Estimates, from a fitted model

Columns: ML-estimated characteristic Debye temperature [K]; ML-estimated thermal conductivity [W/(m K)]; ML-estimated highest phonon frequency [cm-1]; ML-estimated formation energy [eV/atom]; ML-estimated polycrystalline Young's modulus [GPa]
Zr3Ni7O2 is 350, 5.9, 453, -1.06, 196
Ba5Hf3In4P11 is 260, 1.6, 351, -0.99, 77
DyMn2Ge2 is 330, 4.5, 277, -0.55, 138
HfIn3 is 260, 50, 159, -0.23, 124
Pr0.05Er1.95Mo2C3 is 420, 16, 796, -0.47, 226
VCoC2O3F5 is 330, 2.0, 1577, -2.01, 51
YKSb [F-43m] is 210, 4.0, 194, -0.79, 49.2
Sr2Cu6As5 is 250, 25, 211, -0.44, 88
Ir2Se is 260, 21, 284, 0.02, 162
Ni4Nb7Ge8 is 410, 9, 327, -0.51, 249
Ba3Bi2F4S4 is 230, 1.1, 367, -2.40, 62
SrCu0.8Pt0.2 is 170, 35, 181, -0.25, 31.0
Eu2ZnAg3 is 170, 18, 156, -0.32, 47.1
NaReO3 is 470, 29, 695, -1.80, 218
Ba2MgMn2As2O2 is 270, 2.5, 409, -1.74, 96
AsAu3S3 is 120, 0.63, 385, -0.10, 22.9
Cd0.98Hg0.02Se is 180, 4.5, 191, -0.72, 42.6
NaCo2As2HO8 is 400, 2.2, 1471, -1.53, 87
SiMgCu4 is 410, 51, 352, -0.18, 168
TaCrTe2 [P21/c] is 190, 2.4, 255, -0.38, 72
TbNiGe3 is 300, 20, 272, -0.61, 141
Mg17Sc2 is 410, 41, 303, -0.06, 60
Nb3Cu0.88N3.62O0.38 is 490, 10, 736, -1.05, 293
MgAgBi is 180, 13, 178, -0.17, 55
Gd0.46C0.54Ge2 is 310, 10, 574, -0.19, 120
SrGa0.3Al0.7Ge is 280, 11, 352, -0.55, 85
Ti3Si is 440, 12, 362, -0.52, 185
LuCu2Ge2 is 310, 35, 292, -0.48, 132
B2CdCu2S6 is 290, 1.7, 821, -0.48, 66
RbMn2Se2 is 190, 1.7, 240, -1.01, 34.6
KVFeO4 [Pnma] is 370, 2.6, 870, -2.20, 69
BaNi2Sb2 is 210, 15, 206, -0.61, 64